Properties predicted by machine learning for known or invented materials (not simulated directly).

ML-HSE06 predicts that cubic potassium manganese trichloride has a clamped-ion dielectric permittivity ε(∞) of 2.9.
ML-r2SCAN and r2SCAN+rVV10 gives YF₅ in I4/m a clamped-ion dielectric permittivity ε(∞) of 2.6.
ML-HSE06 gives Na₄CuSi₂O₇ in P1̄ a clamped-ion dielectric permittivity ε(∞) of 2.5.
ML-HSE06 gives magnesium orthovanadate in R3̄m a clamped-ion dielectric permittivity ε(∞) of 3.5.